{"formula": "Na9Sn3Ge4Ir7Rh2", "sg": "No. 42", "xc": "ML-r2SCAN", "elastic shear modulus [GPa]": 31.9}